an Al0.125Ga0.875P/Si0.59375Ge0.40625 heterostructure (substrate: InP(001)) was studied in ML-HSE06 + spin-orbit coupling (remark: this method failed a lab check), where its valence band offset (Al0.125Ga0.875P relative to Si0.59375Ge0.40625) equals -0.4 eV.

Within ML-r²SCAN, the Ti-Ta-Ag compound Ti2TaAg [Im-3m, #229] is found to have a bulk modulus of 136 GPa.

Within ML-r²SCAN, the Ti-Os-Ir compound Ti3OsIr [P4mm, #99] is found to have a plasma energy of 3.4 eV.

Within ML-HSE06, K2Tl2ZnHgS4 [P21/c, #14] is found to have a predicted energy gap of 2.3 eV.

Within ML-r²SCAN, La5CSe4 [P2/c, #13] is found to have a predicted energy gap of 0.0 eV.

a-YO1.29N0.14 on top of InAs was studied in ML-r2SCAN with hybrid band edges (remark: a learned potential made the glass; this method failed a lab check), where its conduction band discontinuity (Y1O1.29N0.14 relative to InAs) equals 2.8 eV.

Within ML-r2SCAN+rVV10, the (0 0 1) face of niobium chloride NbCl5 [P21/c, #14] is found to have a γ_surf of 0.1 J/m^2.

Within ML-r²SCAN, the Ca-In-Ga-Al compound CaInGa2Al [I-4m2, #119] is found to have a predicted energy gap of 0.0 eV.

Within ML-r2SCAN+rVV10 with HSE06 band edges, Sc(0001) on an AlF3(01−12) substrate is found to have an electron Schottky barrier of 2.6 eV.

Within ML-r2SCAN+rVV10, the silver zirconium sulfide Ag3ZrS4 [P-43m, #215] is found to have a predicted energy gap of 0.0 eV.

K2SrBe2F8 [R-3m] was studied in ML-r²SCAN, where its total (electronic + ionic) dielectric constant equals 8.

Gd2Hf4SnO13 [P63mc] was studied in ML-r²SCAN, where its average linear thermal expansivity at T = 300 K equals 6 10⁻⁶/K.

P4/mmm TiAl(110) on I-42d AgGaS2(103) was studied in ML-r2SCAN+rVV10 with HSE06 band edges (remark: this method failed a lab check), where its electron Schottky barrier equals 0.8 eV.

Within ML-r2SCAN with HSE06's shift, amorphous In69Ni19W12 oxide (remark: a learned potential made the glass; this method failed a lab check) is found to have a predicted E_Tauc of 3.0 eV.

Within ML-r2SCAN+rVV10, VNi3(112) on top of TaMoN(001) (remark: this method failed a lab check) is found to have an ideal work of separation of 3.0 J/m^2.

Within ML-r²SCAN, a-ZrO2 covered by CaTc (remark: a learned potential made the glass; this method failed a lab check) is found to have an EWF of 3.6 eV.

Within ML-r2SCAN+rVV10, KC6HO4F2·2H2O [P21/c] is found to have a CBM effective mass of 7 m_0.

Within ML-r2SCAN+rVV10, V_Sb^0 in calcium antimonide CaSb2 [Pnma, #62] (Sb-rich) is found to have an E_form of 0.5 eV.

SrCdOS [P63mc, #186] was studied in ML-HSE06+D3, where its E_form equals -1.8 eV/atom.

the 1T-TaS2–WSe2 monolayer interface was studied in ML-r2SCAN+rVV10, where its work per unit area to rigidly separate the interface equals 0.3 J/m^2.

The (1 1 2) face of Al-Sn-Tl compound AlSn6Tl [I4/mmm, #139] was studied in ML-r²SCAN, where its γ_surf equals 0.4 J/m^2.

Within ML-r2SCAN with HSE06 band edges, Ti2N on 4H-SiC(0001) (remark: this method failed a lab check) is found to have an electron Schottky barrier of 1.3 eV.

Within ML-r²SCAN, Cu2ErGaO4 [P-3m1] is found to have an electronic contribution to the dielectric constant of 5.1.

Zn3(BO3)(PO4) [Cm, #8] was studied in ML-r²SCAN, where its predicted energy gap equals 3.8 eV.